Rough figures, taken from calculations and perturbed at random

When the complex formed by an yttrium substitutional on hafnium and a lutetium substitutional on hafnium in monoclinic HfO2 is calculated with approximate HSE06 (remark: the host may rearrange around Lu_Hf–Y_Hf(+1)), the (+1/0) charge transition level above the VBM is 0.07 eV.